Estimates, from a fitted model

This thesis concerns TmHf2B2C, which has an ML-estimated stiffness coefficient C13 of 57 gigapascals.